Task: estimate the ML-r2SCAN result for IrO10Pb2PdSe (R3).
Answer: elastic tensor component C33 113 GPa